Task: estimate the ML-r2SCAN+rVV10 result for CdF2(110) (fluorite structure) with a TiAl(101) overlayer (remark: this method failed a lab check).
Answer: ideal work of separation (W_sep) 2.16 J m-2

Task: estimate the ML-r2SCAN+rVV10 result for Ca-terminated CaSnO3(010) (orthorhombic perovskite structure) with a Cd(0001) overlayer (remark: this method failed a lab check).
Answer: ideal work of separation (W_sep) 0.66 J m-2

Task: estimate the ML-r2SCAN+rVV10 result for CuPd(110) on HfO2(−111) (baddeleyite structure) (remark: this method failed a lab check).
Answer: ideal work of separation (W_sep) 1.29 J m-2

Q: What does ML-r2SCAN+rVV10 give for PbWO4(001) (scheelite structure) with a Zr(0001) overlayer (remark: this method failed a lab check)?
A: The ideal work of separation (W_sep) is 2.68 J m-2.

Task: estimate the ML-r2SCAN+rVV10 result for Rh(111) on Sr-ended SrMoO3(001) (cubic perovskite structure) (remark: this method failed a lab check).
Answer: ideal work of separation (W_sep) 1.61 J m-2

Q: What does ML-r2SCAN+rVV10 give for MoC(10−11) (tungsten carbide structure) with an Ir(001) overlayer (remark: this method failed a lab check)?
A: The ideal work of separation (W_sep) is 5.18 J m-2.

Q: What does ML-r2SCAN+rVV10 give for CeO2(110) (fluorite structure) with a La(111) overlayer (remark: this method failed a lab check)?
A: The ideal work of separation (W_sep) is 2.75 J m-2.

Q: What does ML-r2SCAN+rVV10 give for Ce(001) on MgGa2O4(001) (spinel structure) (remark: this method failed a lab check)?
A: The ideal work of separation (W_sep) is 1.62 J m-2.

Q: What does ML-r2SCAN+rVV10 give for Sn-terminated SrSnO3(010) (orthorhombic perovskite structure) with a NiAl(110) overlayer (remark: this method failed a lab check)?
A: The ideal work of separation (W_sep) is 2.00 J m-2.

Task: estimate the ML-r2SCAN+rVV10 result for Sr(001) on ZrO2-ended BaZrO3(001) (cubic perovskite structure) (remark: this method failed a lab check).
Answer: ideal work of separation (W_sep) 1.19 J m-2

Q: What does ML-r2SCAN+rVV10 give for Mo2N(001) (anti-anatase structure) with a Fe(110) overlayer (remark: this method failed a lab check)?
A: The ideal work of separation (W_sep) is 3.91 J m-2.

Task: estimate the ML-r2SCAN+rVV10 result for Ba(110) on GeO2(110) (rutile structure) (remark: this method failed a lab check).
Answer: ideal work of separation (W_sep) 2.42 J m-2

Q: What does ML-r2SCAN+rVV10 give for ZrO2(001) (tetragonal zirconia structure) with an Al(111) overlayer (remark: this method failed a lab check)?
A: The ideal work of separation (W_sep) is 1.27 J m-2.

Q: What does ML-r2SCAN+rVV10 give for MoB(110) (α-MoB structure) with an Ir(111) overlayer (remark: this method failed a lab check)?
A: The ideal work of separation (W_sep) is 4.55 J m-2.

Task: estimate the ML-r2SCAN+rVV10 result for W2C(111) (ζ-Fe2N structure) with a Ce(001) overlayer (remark: this method failed a lab check).
Answer: ideal work of separation (W_sep) 3.60 J m-2

Task: estimate the ML-r2SCAN+rVV10 result for NiSi2(110) (fluorite structure) with a Ni(111) overlayer (remark: this method failed a lab check).
Answer: ideal work of separation (W_sep) 4.04 J m-2

Q: What does ML-r2SCAN+rVV10 give for CuZn(110) on YSi(111) (CrB structure) (remark: this method failed a lab check)?
A: The ideal work of separation (W_sep) is 2.24 J m-2.

Task: estimate the ML-r2SCAN+rVV10 result for Zr(0001) on LaAlO3(10−14) (rhombohedral perovskite structure) (remark: this method failed a lab check).
Answer: ideal work of separation (W_sep) 2.13 J m-2

Q: What does ML-r2SCAN+rVV10 give for Pt(111) on N-ended TaN(10−12) (tungsten carbide structure) (remark: this method failed a lab check)?
A: The ideal work of separation (W_sep) is 2.34 J m-2.

Q: What does ML-r2SCAN+rVV10 give for N-terminated Ti3AlN(001) (antiperovskite structure) with an Au(111) overlayer (remark: this method failed a lab check)?
A: The ideal work of separation (W_sep) is 2.62 J m-2.

Task: estimate the ML-r2SCAN+rVV10 result for Co(0001) on Ni2B(101) (CuAl2 structure) (remark: this method failed a lab check).
Answer: ideal work of separation (W_sep) 4.38 J m-2

Task: estimate the ML-r2SCAN+rVV10 result for Ni2B(112) (CuAl2 structure) with a Ru(0001) overlayer (remark: this method failed a lab check).
Answer: ideal work of separation (W_sep) 4.71 J m-2

Q: What does ML-r2SCAN+rVV10 give for NiSi(210) (MnP structure) with a Rh(111) overlayer (remark: this method failed a lab check)?
A: The ideal work of separation (W_sep) is 4.30 J m-2.

Task: estimate the ML-r2SCAN+rVV10 result for CoAl(110) on Ta2Si(112) (CuAl2 structure) (remark: this method failed a lab check).
Answer: ideal work of separation (W_sep) 3.91 J m-2

Q: What does ML-r2SCAN+rVV10 give for Pt-terminated PtCoO2(0001) (delafossite structure) with an AgMg(110) overlayer (remark: this method failed a lab check)?
A: The ideal work of separation (W_sep) is 4.50 J m-2.

Q: What does ML-r2SCAN+rVV10 give for Hf-terminated SrHfO3(101) (orthorhombic perovskite structure) with a Ga(010) overlayer (remark: this method failed a lab check)?
A: The ideal work of separation (W_sep) is 1.09 J m-2.

Q: What does ML-r2SCAN+rVV10 give for TiSi(110) (FeB structure) with a Mo(110) overlayer (remark: this method failed a lab check)?
A: The ideal work of separation (W_sep) is 3.95 J m-2.

Q: What does ML-r2SCAN+rVV10 give for NiGe(011) (MnP structure) with an Au(001) overlayer (remark: this method failed a lab check)?
A: The ideal work of separation (W_sep) is 2.20 J m-2.

Task: estimate the ML-r2SCAN+rVV10 result for Ag(001) on Mo2N(001) (anti-anatase structure) (remark: this method failed a lab check).
Answer: ideal work of separation (W_sep) 2.27 J m-2

Q: What does ML-r2SCAN+rVV10 give for LaScO3(001) (orthorhombic perovskite structure) with a Cu(001) overlayer (remark: this method failed a lab check)?
A: The ideal work of separation (W_sep) is 1.29 J m-2.

Task: estimate the ML-r2SCAN+rVV10 result for K(110) on MgGa2O4(001) (spinel structure) (remark: this method failed a lab check).
Answer: ideal work of separation (W_sep) 0.50 J m-2

Q: What does ML-r2SCAN+rVV10 give for Nb2O5(110) (B-type pentoxide structure) with a NiAl(110) overlayer (remark: this method failed a lab check)?
A: The ideal work of separation (W_sep) is 1.03 J m-2.